Values estimated by a neural network

We ran ML-DFT-r2SCAN on MoAs2O7 (P21/c) and found that its εs is 7.7.
We ran ML-HSE06+SOC on the interface of Si with Si0.71875Ge0.28125 (substrate: Si0.71875Ge0.28125(001)) (remark: this method failed a lab check) and found that its conduction-band offset (Si0.71875Ge0.28125 minus Si) is 0.23 eV.
When B2CaH16N4 (No. 12) is calculated with ML-DFT-HSE06, the electronic dielectric constant is 2.44.
When InRhSr5Zn2 (No. 115) is calculated with ML-DFT-r2SCAN, the plasma energy ħω_p is 2.70 eV.
We ran ML-r2SCAN+rVV10 on Sr2CeNpUTe3S3 (C2/m) and found that its E_f is -1.96 eV per atom.
We ran ML-DFT-r2SCAN on amorphous Hf82Lu7Cu6Fe5 oxide (remark: a learned potential made the glass) and found that its dielectric constant κ (static) is 18.9.
When SiGe covered by Si0.8Al0.2O0.76N0.76 is calculated with ML-r2SCAN with hybrid band edges (remark: a learned potential made the glass; this method failed a lab check), the electron injection barrier is 2.60 eV.
When a neutral phosphorus monovacancy in Ca5GeP2 (No. 64) (phosphorus-rich environment) is calculated with ML-DFT-r2SCAN, the ΔEf is 3.80 eV.